Surrogate-model predictions

Ta2C(10-10) grown on ThIr5(11-21) by ML-predicted r2SCAN+rVV10 → work of separation 6 J m⁻²
ZrAl3(001) grown on MnSb(10-10) by ML-predicted r2SCAN+rVV10 → work of separation 1.83 J m⁻²
DyCl3(001) grown on InS(100) by ML-predicted r2SCAN+rVV10 → work of separation 0.28 J m⁻²
P63/mmc Ti(0001) on Pmmn Cu3Al(100) by ML-predicted r2SCAN+rVV10 → work of separation 3.94 J m⁻²
Ti2InN(0001) grown on Pt2Si(101) by ML-predicted r2SCAN+rVV10 → work of separation 4.45 J m⁻²
K2MgH4(001) grown on PrOI(001) by ML-predicted r2SCAN+rVV10 → work of separation 0.14 J m⁻²
Pm-3m Ni3Ge(111) on Fm-3m Co(100) by ML-predicted r2SCAN+rVV10 → work of separation 3.97 J m⁻²
Pm-3m KTaO3(110) on Pnma Sb2S3(100) by ML-predicted r2SCAN+rVV10 → work of separation 0.55 J m⁻²
Im-3m V(100) on Fm-3m LaMg3(110) by ML-predicted r2SCAN+rVV10 → work of separation 2.55 J m⁻²
GaF3(10-14) grown on Na2PtO2(001) by ML-predicted r2SCAN+rVV10 → work of separation 0.96 J m⁻²
LaPt2(110) grown on Bi2Al4O9(100) by ML-predicted r2SCAN+rVV10 (remark: this method failed a lab check: work of separation) → work of separation 1.74 J m⁻²
Pm-3n Mo3Ge(111) on P63/mmc Ru(0001) by ML-predicted r2SCAN+rVV10 → work of separation 4.97 J m⁻²
P4/mmm FeNi(101) on Fm-3m Ir(100) by ML-predicted r2SCAN+rVV10 → work of separation 5.5 J m⁻²
AuSn4(010) grown on RuSb2(101) by ML-predicted r2SCAN+rVV10 (remark: this method failed a lab check: work of separation) → work of separation 1.51 J m⁻²
Ag(110) grown on CuAu3(100) by ML-predicted r2SCAN+rVV10 → work of separation 2.61 J m⁻²
Ti5Al2C3(0001) grown on InGaP2(112) [zincblende (110)] by ML-predicted r2SCAN+rVV10 (remark: this method failed a lab check: work of separation) → work of separation 3.07 J m⁻²
Pca21 ZrO2(100) on F-43m BN(100) by ML-predicted r2SCAN+rVV10 → work of separation 4.69 J m⁻²
Pm-3m LaZn(111) on I4/mmm TiGa3(101) by ML-predicted r2SCAN+rVV10 → work of separation 2.63 J m⁻²
Cu3Al(021) grown on CaAgP(10-10) by ML-predicted r2SCAN+rVV10 (remark: this method failed a lab check: work of separation) → work of separation 2.13 J m⁻²
NbSb2(20-1) grown on rhombohedral LaAlO3(10-14) by ML-predicted r2SCAN+rVV10 (remark: this method failed a lab check: work of separation) → work of separation 0.63 J m⁻²
Pd(110) grown on In2Si2O7(010) by ML-predicted r2SCAN+rVV10 (remark: this method failed a lab check: work of separation) → work of separation 1.74 J m⁻²
ZrGeO4(112) grown on PbTe(110) by ML-predicted r2SCAN+rVV10 → work of separation 0.76 J m⁻²
Li(110) grown on Sr(10-11) by ML-predicted r2SCAN+rVV10 → work of separation 0.84 J m⁻²
LaCuO3(01-12) grown on Zr5Te4(110) by ML-predicted r2SCAN+rVV10 → work of separation 4.72 J m⁻²
RuO2(110) grown on Fe(110) by ML-predicted r2SCAN+rVV10 → work of separation 3.29 J m⁻²
Sn(100) grown on IrGe(001) by ML-predicted r2SCAN+rVV10 → work of separation 1.78 J m⁻²
ZrGe(001) grown on Pd7Se4(010) by ML-predicted r2SCAN+rVV10 → work of separation 2.73 J m⁻²
GaAs(110) grown on Ge2ON2(110) by ML-predicted r2SCAN+rVV10 → work of separation 0.94 J m⁻²
Fd-3m Ge(110) on R-3m B(11-20) by ML-predicted r2SCAN+rVV10 → work of separation 2.29 J m⁻²
Ce(111) on a Mo2N(001) substrate by ML-predicted r2SCAN+rVV10 (remark: this method has passed no lab check, and failed one on pairs that react) → work of separation 3.22 J m⁻²
Fm-3m YB12(111) on Im-3m Nb(110) by ML-predicted r2SCAN+rVV10 → work of separation 6.95 J m⁻²
SnO2(100) grown on cubic C(100) by ML-predicted r2SCAN+rVV10 → work of separation 2.34 J m⁻²